Surrogate-model predictions

estimated r2SCAN+rVV10 gives a P63/mmc Lu(10-10)/Pm-3m HoTl(110) junction an ideal work of separation of 2.34 J/m^2.